Surrogate-model predictions

formula	functional	remark	work of separation W_sep [J m-2]
Nb2GaC(0001) covered by TaMoN(001)	estimated r²SCAN+rVV10	-	3.21
Na2Te(111) covered by α-W(110)	estimated r²SCAN+rVV10	this method failed a lab check: work of separation	0.63